# Predictions of a model fitted to DFT for materials that may not exist (not simulated directly)

| Formula | Symmetry | System | Functional | Remark | Result |
|---|---|---|---|---|---|
| NiIrV | Pnma | (001) surface plane | ML-r2SCAN | - | E_vac − E_F 4.77 eV |
| AlNO4 | C2 | - | ML-r2SCAN | - | hole effective mass m_p* 6.3 m0 |
| ZnxCd1−xSe (x = 0.4375)/Zn0.0625Cd0.3125Mg0.625Se heterostructure on InP(001) | - | - | ML-HSE06+SOC | this method failed a lab check | hole barrier from Zn0.4375Cd0.5625Se into Zn0.0625Cd0.3125Mg0.625Se 0.46 eV |
| LaHf2F11 | Ibam | - | ML-HSE06 | - | estimated electronic band gap 9.06 eV |
| Si0.42B0.11N0.47 glass (mass density 2.411 g cm⁻³) | - | - | ML-r²SCAN+rVV10 | a learned potential made the glass | Young's modulus (Y) 170 GPa |
| CeLaAu | P4/nmm | - | ML-r2SCAN | - | estimated electronic band gap 0.00 eV |
| Ni4Pd3Cu | R-3m | - | ML-r2SCAN | - | G 70 GPa |
| MnSn4Te5 | I4 | (100) surface plane | ML-r²SCAN+rVV10 | - | E_vac − E_VBM 4.46 eV |